Calculated results with some random noise added

{"compound": "wurtzite GaN", "system": "Mn_Ga-In_Ga pair", "method": "approximate HSE06", "(1-/0) acceptor level above the valence band [eV]": 1.63}
{"compound": "monoclinic HfO₂", "space_group": "P2₁/c", "system": "W_Hf-Si_Hf pair", "method": "approximate HSE06", "(1-/0) acceptor level above the valence band [eV]": 4.69}
{"compound": "monoclinic ordered Hf₀.₅Zr₀.₅O₂", "space_group": "Pc", "system": "Ta_Hf center, ordered arrangement of the alloy atoms", "method": "approximate HSE06", "(1-/0) acceptor level above the valence band [eV]": 5.01}
{"compound": "alpha-quartz O₂Si", "space_group": "P3₂21", "system": "Fᵢ-Ge_Si pair", "method": "approximate HSE06", "remark": "Ge_Si–F_i(+1) can rearrange into a lower defect; Ge_Si–F_i can rearrange into a lower defect", "(0/1+) donor level above the valence band [eV]": 1.43}
{"compound": "monoclinic GaInO₄Zn", "space_group": "P2/m", "system": "Li_Zn-Ga_Zn pair, ordered arrangement of the alloy atoms", "method": "approximate HSE06", "(0/1+) donor level above the valence band [eV]": 0.03}
{"compound": "bromellite (BeO)", "system": "V_O-F_O pair", "method": "approximate HSE06", "(1+/3+) transition level above the valence band [eV]": 3.62}
{"compound": "theta-Al2O3", "space_group": "C2/m", "system": "Hf on Al's site next to a vacancy of O", "method": "approximate HSE06", "remark": "at or just beyond a band edge in HSE06", "(3-/1-) transition level above the valence band [eV]": 6.44}
{"compound": "cubic MgO", "space_group": "Fm3̄m", "system": "Ti_Mg-N_O pair", "method": "approximate HSE06", "(1+/2+) double donor level above the valence band [eV]": 0.37}
{"compound": "cubic O₃Y₂", "system": "Oᵢ-F_O pair", "method": "approximate HSE06", "remark": "the host may rearrange around F_O–O_i(+2); the host may rearrange around F_O–O_i(+1)", "(1+/2+) double donor level above the valence band [eV]": 0.63}
{"compound": "monoclinic ZrO2", "space_group": "P21/c", "system": "Si on Zr's site next to a vacancy of O", "method": "approximate HSE06", "(2-/1-) double acceptor level above the valence band [eV]": 4.9}
{"compound": "α-quartz GeO₂", "system": "Y_Ge-N_O pair", "method": "approximate HSE06", "remark": "N_O–Y_Ge(+3) can rearrange into a lower defect; N_O–Y_Ge(+3) may not be converged; N_O–Y_Ge can rearrange into a lower defect; the host may rearrange around N_O–Y_Ge(+2); a lower state of N_O–Y_Ge(+3) may be missing", "(2+/3+) triple donor level above the valence band [eV]": 0.02}
{"compound": "hexagonal La2O3", "space_group": "P-3m1", "system": "vacancy of La next to interstitial H", "method": "approximate HSE06", "remark": "the host may rearrange around v_La–H_i(0)", "(2-/0) transition level above the valence band [eV]": 1.36}
{"compound": "4H-CSi", "system": "O_C-Ge_Si pair", "method": "approximate HSE06", "(0/1+) donor level above the valence band [eV]": 2.56}
{"compound": "tetragonal O₃SrTi", "space_group": "I4/mcm", "system": "Na_Sr-Mg_Ti pair", "method": "approximate HSE06", "remark": "sensitive to the host's soft mode; the perfect host can distort, which the reference lacks; the host may rearrange around Mg_Ti–Na_Sr(-1)", "(3-/1-) transition level above the valence band [eV]": 0.64}
{"compound": "cubic AsGa", "system": "Liᵢ-Ga_As pair", "method": "approximate HSE06", "(1-/0) acceptor level above the valence band [eV]": 0.37}
{"compound": "beta-Si3N4", "space_group": "P63/m", "system": "B on Si's site next to C on Si's site", "method": "approximate HSE06", "(0/1+) donor level above the valence band [eV]": 0.25}
{"compound": "w-AlN", "system": "V_N-Zr_Al pair", "method": "approximate HSE06", "(2+/3+) triple donor level above the valence band [eV]": 0.55}
{"compound": "monoclinic Ga₂O₃", "system": "Hᵢ-V_O pair", "method": "approximate HSE06", "remark": "the atom fills the vacancy; at or just beyond a band edge in HSE06", "(1-/1+) transition level above the valence band [eV]": 4.26}
{"compound": "zircon-type HfO₄Si", "system": "Hᵢ-V_O pair", "method": "approximate HSE06", "remark": "the atom fills the vacancy", "(1-/1+) transition level above the valence band [eV]": 5.52}
{"compound": "zinc-blende SiGe", "space_group": "F-43m", "system": "P on Ge's site next to a vacancy of Si, an ordered alloy", "method": "approximate HSE06", "(0/1+) donor level above the valence band [eV]": 0.34}
{"compound": "zinc blende InP", "space_group": "F4̄3m", "system": "P_In center", "method": "approximate HSE06", "(1+/2+) double donor level above the valence band [eV]": 0.82}
{"compound": "c-In₂O₃", "system": "Mo_In-Ga_In pair", "method": "approximate HSE06", "(2+/3+) triple donor level above the valence band [eV]": 1.73}
{"compound": "cubic CaF₂", "space_group": "Fm3̄m", "system": "Fᵢ-O_F pair", "method": "approximate HSE06", "(1-/0) acceptor level above the valence band [eV]": 3.65}
{"compound": "rhombohedral LaAlO3", "space_group": "R-3c", "system": "F on O's site next to N on O's site", "method": "approximate HSE06", "(0/1+) donor level above the valence band [eV]": 1.79}
{"compound": "cubic Sc2O3", "space_group": "Ia-3", "system": "N on O's site next to N on O's site", "method": "approximate HSE06", "(2+/3+) triple donor level above the valence band [eV]": 2.51}